Estimated by a model fitted to DFT

surrogate r2SCAN+rVV10 predicts that LaCd(110)/LaNi2(100) has a work of separation per unit area of 2.2 J/m2. surrogate r2SCAN+rVV10 predicts that Sr2SnS4(100)/CuAlS2(110) has a work of separation per unit area of 0.8 J/m2. surrogate r2SCAN+rVV10 predicts that NbRh3(100)/SnF3(100) (remark: this method failed a lab check: work of separation) has a work of separation per unit area of 1.29 J/m2. surrogate r2SCAN+rVV10 gives P42/mnm V8N(100) on Fm-3m VN(100) a work of separation per unit area of 4.53 J/m2. surrogate r2SCAN+rVV10 predicts that TaSi2(10-11)/TeO2(100) (remark: this method failed a lab check: work of separation) has a work of separation per unit area of 1.53 J/m2. surrogate r2SCAN+rVV10 predicts that Ag(110)/ThP(100) has a work of separation per unit area of 1.83 J/m2. surrogate r2SCAN+rVV10 predicts that PtF4(100)/Bi2Se3(0001) has a work of separation per unit area of 0.43 J/m2. surrogate r2SCAN+rVV10 predicts that ScPt(111)/SrPd2(100) has a work of separation per unit area of 2.49 J/m2. surrogate r2SCAN+rVV10 gives PdSi(011)/SmSF(001) (remark: this method failed a lab check: work of separation) a work of separation per unit area of 0.94 J/m2. surrogate r2SCAN+rVV10 gives Cmcm SrSn(001) on R-3m CdCN2(11-20) (remark: this method failed a lab check: work of separation) a work of separation per unit area of 1.06 J/m2. surrogate r2SCAN+rVV10 gives β-W(110)/CaCl2(110) (remark: this method failed a lab check: work of separation) a work of separation per unit area of 0.73 J/m2. surrogate r2SCAN+rVV10 gives Pm-3m FeRh(110) on Pnma Sr2Si(001) (remark: this method failed a lab check: work of separation) a work of separation per unit area of 1.97 J/m2. surrogate r2SCAN+rVV10 gives LaCu2(0001)/Mo(110) a work of separation per unit area of 3.66 J/m2. surrogate r2SCAN+rVV10 predicts that P-4m2 AlInAs2(001) [zincblende (100)] on Pmn21 Te2SO7(010) has a work of separation per unit area of 0.29 J/m2. surrogate r2SCAN+rVV10 gives Pd4Se(110)/SrMg2Bi2(10-11) (remark: this method failed a lab check: work of separation) a work of separation per unit area of 2.11 J/m2. surrogate r2SCAN+rVV10 gives Ti3AlC2(0001)/Ti6O(0001) a work of separation per unit area of 4.52 J/m2. surrogate r2SCAN+rVV10 gives Be(10-11)/NdOCl(001) (remark: this method failed a lab check: work of separation) a work of separation per unit area of 0.31 J/m2. surrogate r2SCAN+rVV10 predicts that ScPt(110)/LaTaO4(100) (remark: this method failed a lab check: work of separation) has a work of separation per unit area of 1.42 J/m2. surrogate r2SCAN+rVV10 gives CoSn2(101)/YCu5(10-10) a work of separation per unit area of 2.3 J/m2. surrogate r2SCAN+rVV10 predicts that the Sc(0001)–Y-terminated aluminium diboride-structured YB2(11−21) interface (remark: this method has passed no lab check, and failed one on pairs that react) has an interface separation energy of 2.07 J/m2. surrogate r2SCAN+rVV10 predicts that V2AlC(0001)/PbSe(110) (remark: this method failed a lab check: work of separation) has a work of separation per unit area of 2.5 J/m2. surrogate r2SCAN+rVV10 predicts that Ir2P(110)/SrBr2(001) (remark: this method failed a lab check: work of separation) has a work of separation per unit area of 0.69 J/m2. surrogate r2SCAN+rVV10 predicts that YMg(111)/SrMg2Sb2(10-11) (remark: this method failed a lab check: work of separation) has a work of separation per unit area of 1.24 J/m2. surrogate r2SCAN+rVV10 gives Fm-3m Rh(110) on Fm-3m Mg2Sn(110) (remark: this method failed a lab check: work of separation) a work of separation per unit area of 3.71 J/m2.